To the reader: each result here is what a machine-learned model estimates the named functional would give, not a calculation or measurement. Some random noise has been added.

According to ML-r2SCAN, the energy of segregation (dopant at the optimal interface site minus dopant in the semiconductor) for a substitutional As atom at the plane of contact between Hf5Sn3 and SiGe(001) (remark: an idealized interface) equals about -1.53 eV.
For the Ag(111)/HfO2(101) (tetragonal zirconia structure) interface after the addition of 8.9 Zr atoms per square nanometre (remark: this method failed a lab check: a work of adhesion's change between two substrates), ML-r2SCAN+rVV10 gives the work of separation after relaxation as 2.9 J/m².
Based on ML-r2SCAN, the interfacial dopant segregation energy for the ZrVSi (relaxed from COD 9008332)/Si(110) interface with a substitutional B atom (remark: an idealized interface) is estimated at -0.89 eV.
If ML-HSE06 is used for the nearest-neighbour configuration of one Na atom in place of a host Zr atom and an extra N atom between lattice sites in monoclinic ZrO2 (remark: all defects neutral), the resulting pair binding energy is 3.60 eV.
[ML-HSE06] The defect-pair binding energy (all species neutral, positive for attraction) for the 1NN complex of In occupying one Ge site with Cr on a host lattice site in germanium is 0.00 eV.
Applied to In substituting for Ge at the interface between Zr2Rh (relaxed from COD 1524522) and Ge(111) (remark: an idealized interface), ML-r2SCAN gives the dopant segregation energy as -0.58 eV.
The ML-r2SCAN data give the bulk-to-interface transfer energy (dopant energy at the best interface site minus that in the semiconductor) for the NiGe (MnP type)/Si(111) heterointerface hosting one Hf atom in an interstitial position (remark: an idealized interface) as -2.2 eV.
The short answer is that the ML-r2SCAN best-site segregation energy for B occupying one Si site in the interfacial region of LaZn/Si(001) (remark: an idealized interface) is about -0.6 eV.
